Formula & Theory & Remark & VBM of In0.375Al0.625P0.9375Sb0.0625 relative to Al0.9375Ga0.0625As [eV] \\
\hline
In0.375Al0.625P0.9375Sb0.0625/Al0.9375Ga0.0625As interface grown on AlAs0.5625P0.4375(001) & ML-HSE06 + spin-orbit coupling & this method failed a lab check & -0.01 \\